# Machine-learning estimates for known or invented materials (not calculations)

ML-r²SCAN+rVV10 run on BiInMgBr6 (P-31c) finished: electron effective mass m* = 0.9 m_0
ML-r²SCAN+rVV10 run on Ac10Sc10Sn2Pb3S35 (C2/c) finished: electron effective mass m* = 1.7 m_0
ML-r²SCAN+rVV10 run on CaIn2S4 (P-1) finished: electron effective mass m* = 0.3 m_0
ML-r²SCAN+rVV10 run on Tl2Ru(OH)6 (P-3) finished: electron effective mass m* = 4 m_0
ML-r²SCAN+U run on BaYbCuCoO5 (P4/nmm) finished: electron effective mass m* = 5 m_0
ML-r²SCAN+rVV10 run on LaInS3 (P2_1/c) finished: electron effective mass m* = 1.3 m_0
ML-r²SCAN+U run on Na8Sc6VNiO16 (P1) finished: electron effective mass m* = 17 m_0
ML-r²SCAN+U+rVV10 run on V4SnPbO12 (C2/m) finished: electron effective mass m* = 7 m_0
ML-r²SCAN+rVV10 run on CsSbBr4 (P4_1) finished: electron effective mass m* = 0.9 m_0
ML-r²SCAN+U run on NdMoBO6 (P21/c) finished: electron effective mass m* = 6 m_0
ML-r²SCAN+U run on Th2SiPoO8 (P-42m) finished: electron effective mass m* = 1.5 m_0
ML-r²SCAN+rVV10 run on Rb2GeBr4 (C2/m) finished: electron effective mass m* = 0.7 m_0